Surrogate-model predictions

Crystal  Space group  System  Functional  Result
m-ZrO₂  -  Lu–Sb complex (Lu(Zr)–Sb(Zr))  estimated HSE06  E_b (neutral pair from neutral constituents, isolated defects minus complex) 3.65 eV
anatase TiO2  I41/amd  C on O's site next to interstitial Na  surrogate HSE06  E_b (C(O)•••• + Naᵢ• -> (C(O)–Naᵢ)•••••, isolated defects minus complex) -0.23 eV
monoclinic ZnGaInO₄  P2/m, monoclinic  Cd–Na complex (Cd(Ga)–Na(Zn)), long-range-ordered alloy  ML-HSE06  E_b (neutral pair from neutral constituents, isolated defects minus complex) 0.23 eV
monoclinic HfO₂  P2₁/c, monoclinic  interstitial I (Iᵢ) diffusion, charge state +3  ML-predicted r2SCAN  migration barrier 2.54 eV